hexagonal Li1 P1 Rb2 (space group P6₃/mmc)
functional: ML-r²SCAN with spin–orbit coupling
spin-splitting energy ΔE (CB): 0.0 meV

tetragonal Mg1 Mn1 O3 (space group I4/mcm)
functional: ML-r²SCAN with spin–orbit coupling
spin-splitting energy ΔE (CB): 0.0 meV

orthorhombic Mg2 S2 Se1 Zn1 (space group Cmc2₁)
functional: ML-r²SCAN with spin–orbit coupling
spin-splitting energy ΔE (CB): 0.0 meV

triclinic Cs10 K5 O18 Tc3 (space group P-1)
functional: ML-r²SCAN with spin–orbit coupling
spin-splitting energy ΔE (CB): 0.0 meV

monoclinic Au1 Ba1 Sb1 Te3 (space group P2₁/m)
functional: ML-r²SCAN with spin–orbit coupling
spin-splitting energy ΔE (CB): 0.0 meV

TlPTeO5 (space group P-1)
functional: ML-r²SCAN with spin–orbit coupling
spin-splitting energy ΔE (CB): 0.0 meV

rhombohedral At2 Ge1 Y2 (space group R-3m)
functional: ML-r²SCAN with spin–orbit coupling
spin-splitting energy ΔE (CB): 0.0 meV

cubic Ag1 Cl6 Fr2 Y1 (space group Fm-3m)
functional: ML-r²SCAN with spin–orbit coupling
spin-splitting energy ΔE (CB): 0.0 meV

rhombohedral Br5 Li4 Mn1 (space group R3m)
functional: ML-r²SCAN with spin–orbit coupling
spin-splitting energy ΔE (CB): 0.0 meV

triclinic Li8 Na2 O44 Te2 U11 (space group P-1)
functional: ML-r²SCAN with spin–orbit coupling
spin-splitting energy ΔE (CB): 0.0 meV

rhombohedral C18 F48 Ge5 (space group R3)
functional: ML-r²SCAN with spin–orbit coupling
spin-splitting energy ΔE (CB): 0.0 meV

monoclinic H6 N1 O1 S6 Sr1 (space group P2₁)
functional: ML-r²SCAN with spin–orbit coupling
spin-splitting energy ΔE (CB): 0.1 meV

monoclinic Br6 Pb1 Pu1 (space group C2/m)
functional: ML-r²SCAN with spin–orbit coupling
spin-splitting energy ΔE (CB): 0.0 meV

FrBSeF2 (space group P21/c)
functional: ML-r²SCAN with spin–orbit coupling
spin-splitting energy ΔE (CB): 0.0 meV

CaPb2O2Te (space group P21/m)
functional: ML-r²SCAN with spin–orbit coupling
spin-splitting energy ΔE (CB): 0.0 meV

orthorhombic Cs1 Lu1 Se2 (space group P2₁2₁2₁)
functional: ML-r²SCAN with spin–orbit coupling
spin-splitting energy ΔE (CB): 0.1 meV

monoclinic C₆H₄BaNO₃ (space group P2₁/c)
functional: ML-r²SCAN with spin–orbit coupling
spin-splitting energy ΔE (CB): 0.0 meV

tetragonal Cl4 Gd1 H4 N1 (space group I4₁/a)
functional: ML-r²SCAN with spin–orbit coupling
spin-splitting energy ΔE (CB): 0.0 meV

Ba4ZnH4Br2O3 (space group P-1)
functional: ML-r²SCAN with spin–orbit coupling
spin-splitting energy ΔE (CB): 0.0 meV

tetragonal Ag1 Cd1 Rb1 Te2 (space group I-4m2)
functional: ML-r²SCAN with spin–orbit coupling
spin-splitting energy ΔE (CB): 0.0 meV

monoclinic Li1 O5 P1 Ti1 (space group C2/c)
functional: ML-r²SCAN with spin–orbit coupling
spin-splitting energy ΔE (CB): 0.0 meV

monoclinic C₄H₂Br₂N₂S (space group P2₁/c)
functional: ML-r²SCAN with spin–orbit coupling
spin-splitting energy ΔE (CB): 0.0 meV

orthorhombic C₂₁H₁₅NGa (space group Amm2)
functional: ML-r²SCAN with spin–orbit coupling
spin-splitting energy ΔE (CB): 0.0 meV

BaSr3Al4P4O4 (space group Pm)
functional: ML-r²SCAN with spin–orbit coupling
spin-splitting energy ΔE (CB): 0.0 meV